| Formula | Functional | Remark | RI at 633 nm |
|---|---|---|---|
| a-Ge:H (30 at.% H, mass density 2.129 g cm⁻³) | ML-r2SCAN with HSE06's shift | a learned potential made the glass; this method failed a lab check | 3.35 |
| a-Y13.5Si13.5Zr8.5O64.4 | ML-r2SCAN with HSE06's shift | a learned potential made the glass; this method failed a lab check | 1.859 |
| a-La19.4Nb11.1Si4.2O65.3 | ML-r2SCAN with HSE06's shift | a learned potential made the glass; this method failed a lab check | 2.037 |
| a-Al23.2P8.1Y5.5O63.2 | ML-r2SCAN with HSE06's shift | a learned potential made the glass; this method failed a lab check | 1.666 |
| amorphous N72La28 oxide | ML-r2SCAN with HSE06's shift | a learned potential made the glass; this method failed a lab check | 1.832 |
| a-Ta18.9Hf5.7Nb3La2.4O69.9 | ML-r2SCAN with HSE06's shift | a learned potential made the glass; this method failed a lab check | 2.097 |
| a-Zr15.7Si11.3Sn6.3O66.7 | ML-r2SCAN with HSE06's shift | a learned potential made the glass; this method failed a lab check | 1.908 |
| amorphous Fe58Ta27La15 oxynitride with 72% N | ML-r2SCAN with HSE06's shift | a learned potential made the glass; this method failed a lab check | 2.409 |
| amorphous Zr35Ni33Hf29Ta3 oxide | ML-r2SCAN with HSE06's shift | a learned potential made the glass; this method failed a lab check | 2.115 |
| amorphous Al74Zr21Mo5 oxide | ML-r2SCAN with HSE06's shift | a learned potential made the glass; this method failed a lab check | 1.848 |
| a-Zn15.4Ti13.1Zr10O61.5 | ML-r2SCAN with HSE06's shift | a learned potential made the glass; this method failed a lab check | 2.198 |
| amorphous Ge60In23Fe13Ga4 oxide | ML-r2SCAN with HSE06's shift | a learned potential made the glass; this method failed a lab check | 1.857 |
| a-Ca22.1Si13.4Y6.3O58.2 | ML-r2SCAN with HSE06's shift | a learned potential made the glass; this method failed a lab check | 1.738 |
| amorphous Al61Si23Hf16 oxide | ML-r2SCAN with HSE06's shift | a learned potential made the glass; this method failed a lab check | 1.708 |
| a-Si15.8B13.8Ca11O51.7N7.7 | ML-r2SCAN with HSE06's shift | a learned potential made the glass; this method failed a lab check | 1.626 |
| a-Ge12.5Si11.9Nb7.7O67.9 | ML-r2SCAN with HSE06's shift | a learned potential made the glass; this method failed a lab check | 1.670 |
| a-Ge18.1Si17.4O50.9N13.5 | ML-r2SCAN with HSE06's shift | a learned potential made the glass; this method failed a lab check | 1.692 |
| a-Si24.4K12.4B3.2O59.9 | ML-r2SCAN with HSE06's shift | a learned potential made the glass; this method failed a lab check | 1.472 |
| amorphous Si57B28Al15 oxide | ML-r2SCAN with HSE06's shift | a learned potential made the glass; this method failed a lab check | 1.473 |
| a-Zr21Al11Ba4.8O63.2 | ML-r2SCAN with HSE06's shift | a learned potential made the glass; this method failed a lab check | 1.983 |
| amorphous B50C13H11Si26 at 1.914 g/cm³ | ML-r2SCAN with HSE06's shift | a learned potential made the glass; this method failed a lab check | 3.07 |
| amorphous Nb79La21 oxide | ML-r2SCAN with HSE06's shift | a learned potential made the glass; this method failed a lab check | 2.120 |
| a-Al21.4Zr8.1Hf4.8Si2.6O63.1 | ML-r2SCAN with HSE06's shift | a learned potential made the glass; this method failed a lab check | 1.857 |
| amorphous Al52Fe25Si18P5 oxide | ML-r2SCAN with HSE06's shift | a learned potential made the glass; this method failed a lab check | 1.721 |